Surrogate-model predictions for real and hypothetical materials (not simulated directly):

ML-r2SCAN predicts that Na6Li5SbMo12Se19 (P-1) has an electron effective mass of 3 electron masses.
ML-r2SCAN predicts that triclinic Ca2Cr3O8 (P-1) (remark: without LO-TO splitting) has a highest zone-center phonon of 691 cm⁻¹.
ML-r2SCAN+rVV10 predicts that α-BiNbO4(110) grown on cubic CrN(100) (remark: this method failed a lab check) has a work of separation of 1.3 J/m².
ML-r2SCAN with HSE06 band edges predicts that the Pt2Ga3/AlN(0001) interface (remark: this method failed a lab check) has an electron barrier of 2.9 eV.
ML-r2SCAN+U predicts that cubic NiRe2O8 (P2_13) has a hole mass of 12 m_e.
ML-r2SCAN+rVV10 with HSE06 band edges gives monoclinic TiO(20-1)/trigonal Te(10-10) (remark: this method failed a lab check) an electron barrier of 0.4 eV.
ML-r2SCAN predicts that NaZnAl2N3 (Pbca) has a hole mass of 2.0 m_e.
ML-r2SCAN+U+rVV10 gives monoclinic Cu2PuBr6 (P2_1/c) a hole mass of 6 m_e.
ML-HSE06 gives ZrF4 (P-1) a predicted band gap of 7.6 eV.
ML-r2SCAN+rVV10 with HSE06 band edges gives L12 VRh3(110)/trirutile MgSb2O6(101) (remark: this method failed a lab check) an electron barrier of 0.2 eV.
ML-r2SCAN+rVV10 gives SrRhSn4 (I4/mcm) a bulk modulus of 65 GPa.
ML-r2SCAN gives monoclinic Y8RuAg2 (C2/m) a predicted band gap of 0.0 eV.
ML-HSE06+SOC gives a ZnSTe (Te fraction 0.1875)/HgMgS (Hg fraction 0.0625) heterostructure on a (110) GaAs substrate (remark: this method failed a lab check) an electron barrier from the first layer into the second of 0.2 eV.
ML-r2SCAN+rVV10 gives glassy In–B–Se (5 at.% In, 32 at.% B and 63 at.% Se) (remark: a learned potential made the glass) a density of 3.9 g/cm³.
ML-r2SCAN predicts that Ir3Ru/a-HfO2 (remark: a learned potential made the glass; this method failed a lab check) has an effective work function of 4.7 eV.
ML-r2SCAN+rVV10 gives Fm-3m Ar(110) on Fd-3m C(110) (remark: this method failed a lab check) a work of separation of 0.1 J/m².
ML-RPBE gives a (02-21)-oriented surface of rhombohedral Y2Zr17Cr3N14 (R-3m) an adsorption energy of COOH by RPBE of -2.3 eV.
ML-r2SCAN predicts that a (112)-oriented surface of tetragonal Ba3YMg4 (P4/mmm) has a work function of 2.7 eV.
ML-r2SCAN predicts that cubic Cs2LiAlF6 (Fm-3m) has a predicted band gap of 7.7 eV.
ML-r2SCAN+rVV10 gives orthorhombic CoB(110) grown on tetragonal MoSi2(101) (remark: this method failed a lab check) a work of separation of 3.8 J/m².
ML-r2SCAN predicts that a (10-1)-oriented surface of triclinic Ni4Zn11 (P-1) has a work function of 4.3 eV.
ML-HSE06 gives monoclinic RuAsP (P2_1/c) a predicted band gap of 1.0 eV.
ML-r2SCAN+rVV10 with HSE06 band edges gives fcc Ag(111)/cubic SiC2N4(111) (remark: this method failed a lab check) an electron barrier of 3.2 eV.
ML-PBEsol gives orthorhombic CsLi2RbGeO4 (Ima2) a shear modulus of 23 GPa.
ML-r2SCAN gives a (310)-oriented surface of cubic Ga2Ti2O7 (Fd-3m) an ionization energy of 7.2 eV.
ML-r2SCAN gives Yb on ZnSe(001) an interface energy of -4.0 J/m².
ML-HSE06 gives F on P's site in Sr2CaP2 (Ibam) (remark: further charges may be stable) a transition level above valence band (+1/0) of 1.3 eV.
ML-r2SCAN with HSE06 band edges gives a Cr atom occupying a Zr lattice site (CrZr) in tetragonal ZrSiO4 (I4_1/a) (in the growth that favours it most) (remark: further charges may be stable) a formation energy with Fermi level in mid gap of 1.8 eV.
ML-r2SCAN+rVV10 gives orthorhombic La3InS6 (Pnnm) a bulk modulus of 78 GPa.
ML-r2SCAN gives a (10-11)-oriented surface of hexagonal NbIn2 (P6/mmm) a work function of 4.3 eV.
ML-r2SCAN gives cubic ScTiIrZn (F-43m) a predicted band gap of 0.0 eV.
ML-r2SCAN gives a (001)-oriented surface of monoclinic C5H9O2N (P2_1/c) an ionization energy of 5.8 eV.